Estimated by a model fitted to DFT

1. rutile SnO2, nearest-neighbor pair of Sc on the Sn site and Sb on the Sn site: ML-predicted HSE06 binding energy for all-neutral constituents 2.62 eV
2. Si-I, substitutional Ag on the Si sublattice paired with a Ge atom occupying a Si site: surrogate HSE06 binding energy of the pair in charge state +1 0.14 eV
3. hexagonal La2O3, Cl_O-Ge_La complex: estimated HSE06 binding energy associated with Cl_O(+1) + Ge_La(-3) → Cl_O–Ge_La(-2) 1.44 eV
4. wurtzite GaN [P63mc], hafnium at a gallium site beside a C_Ga substitution: ML-HSE06 binding energy when E_F lies at the valence band's top -0.12 eV
5. bulk 2H-MoS2, mobile interstitial F, q = +1: estimated r2SCAN diffusion barrier 1.27 eV
6. monoclinic HfO2, first-neighbour pair formed by a vacancy left by a missing Hf atom and Ba occupying one Hf site: ML-HSE06 (remark: shallow levels aren't counted) 0/-2 charge-state transition energy above the VBM 1.79 eV
7. InGaZnO4 [P2/m], 1NN complex of Ag substituting for Ga with an extra K atom between lattice sites, an ordered alloy: ML-predicted HSE06 (remark: shallow levels aren't counted) position of the +1/0 level above the VBM 0.56 eV
8. bixbyite Y2O3, Li_i defect adjacent to Nb at a site normally held by Y: estimated HSE06 binding energy, neutral complex from neutral partners 0.37 eV